MgGa2GeSe2S3 in R-3m | ML-r2SCAN+rVV10 (remark: without LO-TO splitting) | highest zone-center phonon frequency 379 cm⁻¹